Estimates for ideal, clean interfaces

formula; theory; remark; result
Pm-3m ThTe(110) on Fm-3m Au(111); estimated r2SCAN+rVV10; -; work of interfacial separation 2.2 J m-2
F-43m BeSe(100) on Pcca BiGaO3(100); estimated r2SCAN+rVV10; -; work of interfacial separation 1.6 J m-2
cubic V3Si (100) deposited on tetragonal ScVO4 (110); estimated r2SCAN+rVV10; this method failed a lab check: work of separation; work of interfacial separation 2.3 J m-2
hexagonal NbB2 (0001) deposited on hexagonal Hf5Si3 (0001); estimated r2SCAN+rVV10; -; work of interfacial separation 5 J m-2
tetragonal Zr2Si (001) deposited on orthorhombic V3B4 (112); estimated r2SCAN+rVV10; -; work of interfacial separation 4.2 J m-2
Au (111) on a rutile-structured GeO2 (101) substrate; estimated r2SCAN+rVV10; this method failed a lab check: a work of adhesion's change between two substrates; work of separation (WoS) 0.8 J m-2
fcc Cu (110) deposited on rhombohedral NaScO2 (0001); estimated r2SCAN+rVV10; this method failed a lab check: work of separation; work of interfacial separation 0.6 J m-2
Pb (001) on a SnO2 (100) substrate; estimated r2SCAN+rVV10; this method failed a lab check: a work of adhesion's change between two substrates; work of separation (WoS) 0.7 J m-2